1. (114) Lu3ScAu2Se5S2 surface (space group No. 44): ML-r2SCAN valence band maximum below the vacuum level 5.47 eV